Estimates, from a fitted model

compound | ML-estimated hardness [GPa]
SiFeNiCu | 4.0
scandium copper silicide (ScCu2Si2) | 5.9
Co-Ga compound CoGa4 (space group #58) | 5.2
sodium cobalt oxide (NaCoO3) (space group #148) | 2.2
AgBi(SnS3)2 | 1.7
C2MoPt | 13
titanium zirconium boride (Ti0.26Zr0.74B2) | 24
Gd5Al12Zn5Fe4Si6 | 5.9